Machine-learning estimates, not calculations

Task: estimate the surrogate r2SCAN+rVV10 result for a XeF₂ (101) [I4/mmm]/PbTiO₃ (100) [Pm3̄m] stack.
Answer: separation work 0.79 J m⁻²

Q: What does surrogate r2SCAN+rVV10 give for an Y₅Si₃ (0001) [P6₃/mcm]/V₆C₅ (0001) [P3₁12] stack?
A: The separation work is 3.8 J m⁻².